ML-r2SCAN+rVV10 gives the Sm$_{2}$O$_{2}$Te(103) (I4/mmm)/C(111) (Fd$\bar{3}$m) interface an interface dipole of -2.35 eV. ML-r2SCAN+rVV10 predicts that the TlSe(110) (I4/mcm)/Sr$_{3}$SiO(100) (Pnma) interface has an interface dipole of 1.80 eV. ML-r2SCAN+rVV10 gives the SrO(100) (Fm$\bar{3}$m)/Ca$_{3}$PN(110) (Pm$\bar{3}$m) interface an interface dipole of -0.73 eV. ML-r2SCAN+rVV10 predicts that Cmcm ScSi(010) on F-43m AlSb(110) has an interface dipole of -1.99 eV. ML-r2SCAN+rVV10 gives the Ge(110) (Fd$\bar{3}$m)/BaBr$_{2}$(001) (Pnma) interface an interface dipole of 1.00 eV. ML-r2SCAN+rVV10 gives the SrMg$_{2}$Sb$_{2}$(0001) (P$\bar{3}$m1)/GaN(10$\bar{1}$0) (P6$_{3}$mc) interface an interface dipole of -0.88 eV. ML-r2SCAN+rVV10 predicts that the Y$_{2}$S$_{3}$(10$\bar{1}$) (P2$_{1}$/m)/KBrO$_{3}$(11$\bar{2}$0) (R3m) interface has an interface dipole of 1.22 eV. ML-r2SCAN+rVV10 gives the Ti$_{5}$Si$_{3}$(10$\bar{1}$0) (P6$_{3}$/mcm)/Sb$_{2}$Se$_{3}$(100) (Pnma) interface an interface dipole of -1.01 eV. ML-r2SCAN+rVV10 predicts that the CsH(100) (Fm$\bar{3}$m)/AlP(100) (F$\bar{4}$3m) interface has an interface dipole of -3.12 eV. ML-r2SCAN+rVV10 predicts that the AlInP$_{2}$(100) (P$\bar{4}$m2) [zincblende (110)]/Sc$_{2}$O$_{3}$(100) (Ia$\bar{3}$) interface has an interface dipole of 1.52 eV. ML-r2SCAN+rVV10 gives the BaCO$_{3}$(101) (Pnma)/La$_{2}$SiO$_{5}$(010) (P2$_{1}$/c) interface, coincidence cell 2 an interface dipole of -0.86 eV. ML-r2SCAN+rVV10 gives the Sb$_{2}$Te(0001) (P$\bar{3}$m1)/CaSc$_{2}$O$_{4}$(001) (Pnma) interface an interface dipole of 0.25 eV. ML-r2SCAN+rVV10 predicts that the La$_{4}$Ti$_{3}$O$_{12}$(0001) (R$\bar{3}$)/CdS(10$\bar{1}$0) (P6$_{3}$mc) interface has an interface dipole of -1.91 eV. ML-r2SCAN+rVV10 predicts that Pmc21 InGaN2(100) [wurtzite (11-20)] on F-43m TiNiSn(110) has an interface dipole of -0.12 eV. ML-r2SCAN+rVV10 predicts that the NdNbO$_{4}$(22$\bar{1}$) (C2/c)/CuInS$_{2}$(101) (I$\bar{4}$2d) interface has an interface dipole of -0.80 eV. ML-r2SCAN+rVV10 predicts that the ScGe(001) (Cmcm)/Bi$_{2}$Al$_{4}$O$_{9}$(100) (Pbam) interface, coincidence cell 2 has an interface dipole of 0.92 eV. ML-r2SCAN+rVV10 predicts that Pm-3m YbHg(111) on P42/nmc ZrO2(001) has an interface dipole of -0.96 eV. ML-r2SCAN+rVV10 gives the SrNb$_{2}$O$_{6}$(101) (P2$_{1}$/c)/MoTe$_{2}$(0001) (P6$_{3}$/mmc) interface an interface dipole of 0.07 eV. ML-r2SCAN+rVV10 gives the PbTiO$_{3}$(100) (Pm$\bar{3}$m)/GeSe(100) (Pnma) interface an interface dipole of -0.05 eV. ML-r2SCAN+rVV10 predicts that P-3m1 MgBr2(0001) on Fm-3m LaP(100) has an interface dipole of -0.30 eV. ML-r2SCAN+rVV10 gives P2/c ZnWO4(110) on P21/c LaVO4(001) an interface dipole of 0.88 eV. ML-r2SCAN+rVV10 predicts that the PbTi$_{3}$O$_{7}$(100) (P2$_{1}$/m)/ZnCl$_{2}$(110) (Pna2$_{1}$) interface has an interface dipole of -1.73 eV. ML-r2SCAN+rVV10 gives P4132 Ta3Al2C(100) on Pnma LaYO3(100) an interface dipole of 1.90 eV. ML-r2SCAN+rVV10 gives the Sr$_{2}$Ge(100) (Pnma)/BaWO$_{4}$(001) (I4$_{1}$/a) interface an interface dipole of -0.12 eV.